Surrogate-model predictions for known or invented materials

Task: estimate the ML-r2SCAN result for ScCrNb2C3 [P3m1].
Answer: mass per unit volume 6.26 g/cm^3